Properties predicted by machine learning for known or invented materials (not first-principles results):

ordered CaSe0.8S0.2 in Cmc2_1, temperature: 300 by ML-r²SCAN → isotope-pure κph at T = 300 K, averaged over directions (BTE, r2SCAN) 4.5 W/mK
Cd2SnSe4 in I-42m by ML-r²SCAN+rVV10 → isotope-pure κph at T = 300 K, averaged over directions (BTE, r2SCAN) 2.87 W/mK
Ho2CuSiSO8 in P21/c, at 300 K by ML-r²SCAN → lattice thermal conductivity κl in the absence of isotopic disorder 3.4 W/mK
Ge3N4 in Fd-3m, at 300 K by ML-r²SCAN → lattice thermal conductivity κl in the absence of isotopic disorder 56 W/mK
wurtzite-derived N3PZn2, temperature: 300 by ML-r²SCAN → isotope-pure κph at T = 300 K, averaged over directions (BTE, r2SCAN) 31.5 W/mK
Ca4Co3Na6S9Se in P1, at 300 K by ML-r²SCAN+rVV10 → lattice thermal conductivity κl in the absence of isotopic disorder 1.98 W/mK
Mg2OS in P3m1 by ML-r²SCAN → isotope-pure κph at T = 300 K, averaged over directions (BTE, r2SCAN) 24.8 W/mK
Cu2MnHfS4 in Pmn21 by ML-r²SCAN+rVV10 → isotope-pure κph at T = 300 K, averaged over directions (BTE, r2SCAN) 2.42 W/mK
Dy4Zr3TiO14 in Fd-3m, at 300 K by ML-r²SCAN → lattice thermal conductivity κl in the absence of isotopic disorder 1.52 W/mK
Y2FeSe4 in Fd-3m, at 300 K by ML-r²SCAN+rVV10 → lattice thermal conductivity κl in the absence of isotopic disorder 3.7 W/mK
AlScP2 (aluminum scandium phosphide) in R3m by ML-r²SCAN → isotope-pure κph at T = 300 K, averaged over directions (BTE, r2SCAN) 26.6 W/mK
MnO3Si in R3c, at 300 K by ML-r²SCAN+U → lattice thermal conductivity κl in the absence of isotopic disorder 10.2 W/mK